Estimates from a network trained on simulations for known or invented materials (not simulated directly)

With ML-r2SCAN+rVV10, we obtain for HgZn2SeS2 [Cmc21, #36] (at 300 K) a κL (isotopically pure) of 1.92 W m⁻¹ K⁻¹.
Calculations on PtHfO4 [Pmn21, #31] with ML-r2SCAN+rVV10 yield a heat of formation of -2.22 eV atom⁻¹.
With ML-r2SCAN with HSE06 band edges, we obtain for c-BN (110) with a TiSe overlayer (remark: this method failed a lab check) a barrier height ΦBn of 2.94 eV.
Calculations on In(101) on NaTaO3(001) (orthorhombic perovskite structure) with ML-r2SCAN+rVV10 with HSE06 band edges yield a barrier height ΦBn of 0.05 eV.
With ML-r2SCAN meta-GGA, we obtain for the (113) facet of Sc4Ru3Te [P4/mmm, #123] a work function φ of 3.62 eV.
Calculations on FeCoF6 [R-3, #148] (at 300 K) with ML-r2SCAN+U yield a κL (isotopically pure) of 9.4 W m⁻¹ K⁻¹.
Calculations on an α-Al (100) contact on tetragonal AgTcO4 (001) with ML-r2SCAN+rVV10 with HSE06 band edges (remark: this method failed a lab check) yield a barrier height ΦBn of 0.11 eV.
Calculations on PaCoPb [F-43m, #216] with ML-r2SCAN+D4 yield a heat of formation of -0.17 eV atom⁻¹.
With ML-r2SCAN meta-GGA, we obtain for amorphous BaO/P2O5-doped SiO2 (12.1 mol% BaO and 9.9 mol% P2O5) (remark: a learned potential made the glass) a static k value of 5.14.
Calculations on the (120) facet of KPd2As2 [Pnma, #62] with ML-r2SCAN meta-GGA yield a surface formation energy of 0.50 J/m^2.
Calculations on lead disulfide [Ibam, #72] with ML-r2SCAN and r2SCAN+rVV10 yield an electronic part of the relative permittivity (εel) of 7.79.
Calculations on amorphous As64S36 with ML-r2SCAN+D3 (remark: a learned potential made the glass) yield a formation energy of 0.03 eV atom⁻¹.
With ML-HSE06 hybrid DFT, we obtain for RbCa23Zr3TaO32 [Cm, #8] an estimated band gap of 5.37 eV.
Calculations on amorphous Ta2O5-GeO2-Al2O3-Ga2O3 (22.8 mol% Ta2O5, 19.7 mol% Al2O3 and 15 mol% Ga2O3, balance GeO2) with ML-r2SCAN+rVV10 (remark: a learned potential made the glass) yield a formation energy of -2.51 eV atom⁻¹.
Calculations on a largely disordered RhTi electrode on a-ZrO2, with 4.5 O/nm² at the interface with ML-r2SCAN meta-GGA (remark: a learned potential made the glass; this method failed a lab check) yield a Φm,eff of 3.91 eV.
With ML-HSE06 hybrid DFT, we obtain for Tb(IO3)3 [P21/c, #14] (remark: 4f levels left out) an estimated band gap of 5.05 eV.
Calculations on Zr2TiB6 [P6/mmm, #191] with ML-DFT (PBEsol) yield a bulk resistivity at room temperature of 6.0 μΩ cm.
With ML-HSE06 hybrid DFT, we obtain for NiSb2S6 [C2/m] an estimated band gap of 1.23 eV.
With ML-r2SCAN meta-GGA, we obtain for BaMg2Nb2Si2O12 [P21, #4] (remark: without LO-TO splitting) a highest optical phonon frequency at Γ of 1050 1/cm.
Calculations on C13H14N2O2 [P21/m, #11] with ML-r2SCAN meta-GGA yield an optical dielectric constant calculated with r2SCAN of 2.94.
With ML-r2SCAN+rVV10, we obtain for germanium ditelluride [I-42d, #122] a shear modulus of 10.8 GPa.
With ML-r2SCAN meta-GGA, we obtain for the (100) facet of ZrAl [P4/mmm, #123] a surface formation energy of 1.86 J/m^2.
With ML-r2SCAN meta-GGA, we obtain for Ru in Ti at 900 K a grain boundary segregation free energy of -0.53 eV.
Calculations on Y6PdGe2 [P-62m] with ML-r2SCAN meta-GGA yield an estimated band gap of 0.00 eV.
With ML-r2SCAN with HSE06 band edges, we obtain for Si (111) with a ScIr overlayer, with Sc segregated at the interface (remark: this method failed a lab check) a barrier height ΦBn of 0.29 eV.
With ML-r2SCAN+rVV10, we obtain for Al (001)/W5Si3-structured Mo5Si3 (101) (remark: this method failed a lab check) an ideal work of separation of 3.32 J/m^2.
With ML-r2SCAN with HSE06 band edges, we obtain for La2Sn5 on Si(111) (remark: this method failed a lab check) a barrier height ΦBn of 0.48 eV.
With ML-r2SCAN meta-GGA, we obtain for the (110) facet of PSrBiHfO6 [F-43m, #216] a VBM depth below vacuum of 5.35 eV.
Calculations on tantalum containing dissolved calcium at 750 kelvin with ML-r2SCAN meta-GGA yield a grain boundary segregation free energy of -1.16 eV.
With ML-r2SCAN meta-GGA, we obtain for Sc5NbGa6 [C2/m, #12] an incompressibility of 91 GPa.
With ML-r2SCAN meta-GGA, we obtain for Th3Ti2Al7 [R-3m, #166] a heat of formation of -0.45 eV atom⁻¹.
Calculations on Hf3Sc13Al3S4 [Cm] with ML-r2SCAN meta-GGA yield a Drude plasma energy ħΩ_p of 1.44 eV.